Approximate values from a learned model for real and hypothetical materials (not first-principles results).

ML-DFT-HSE06 run on Ru4W2Se2S3O7 in P21/m finished: predicted band-gap energy = 1.00 eV
ML-DFT-HSE06 run on CdSb2 in P41212, tetragonal finished: predicted band-gap energy = 1.19 eV
ML-DFT-HSE06 run on CrRuAs2 in I-4m2, tetragonal finished: predicted band-gap energy = 0.00 eV
ML-DFT-HSE06 run on Co4SnAg5 in C2/m finished: predicted band-gap energy = 0.00 eV
ML-DFT-HSE06 run on Pd2InZr2Ho4 in Cmmm, orthorhombic (remark: 4f levels left out) finished: predicted band-gap energy = 0.00 eV
ML-DFT-HSE06 run on FeCdTiBr4Cl4 in P-1, triclinic finished: predicted band-gap energy = 2.35 eV
ML-DFT-HSE06 run on LiK3I2Br2 in Cmcm, orthorhombic finished: predicted band-gap energy = 5.01 eV
ML-DFT-HSE06 run on La3Pd in P3m1 finished: predicted band-gap energy = 0.00 eV
ML-DFT-HSE06 run on CaBa4KSe4 in P42/mnm, tetragonal finished: predicted band-gap energy = 0.00 eV
ML-DFT-HSE06 run on Mo2V2MgS8 in Imm2, orthorhombic finished: predicted band-gap energy = 1.19 eV
ML-DFT-HSE06 run on ZnReSe3F3 in Pmn21 finished: predicted band-gap energy = 1.95 eV
ML-DFT-HSE06 run on RaSn3Mo3O14 in R3 finished: predicted band-gap energy = 3.03 eV